According to ML-HSE06 + SOC, the junction between MgSe0.4375S0.5625 and Ge0.6875Si0.3125 grown on Si0.5Ge0.5(001) (remark: this method failed a lab check) has a valence band offset Ev(MgS0.5625Se0.4375) − Ev(Si0.3125Ge0.6875) of -2.19 eV.
According to ML-HSE06 + SOC, the junction between Si0.75Ge0.15625Sn0.09375 and Ga0.6875In0.3125As grown on Al0.25Ga0.75As(001) (remark: this method failed a lab check) has a valence band offset Ev(Si0.75Ge0.15625Sn0.09375) − Ev(In0.3125Ga0.6875As) of 0.00 eV.
At the ML-HSE06 + SOC level, the junction between Ge0.71875Si0.28125 and Ge0.21875Si0.78125 grown on Si(001) (remark: this method failed a lab check) shows a valence band offset Ev(Si0.28125Ge0.71875) − Ev(Si0.78125Ge0.21875) of 0.53 eV.
At the ML-HSE06 + SOC level, the junction between Al0.3125Ga0.6875As0.5P0.5 and Ga0.0625In0.9375P grown on InP(001) (remark: this method failed a lab check) shows a valence band offset Ev(Al0.3125Ga0.6875As0.5P0.5) − Ev(In0.9375Ga0.0625P) of 0.34 eV.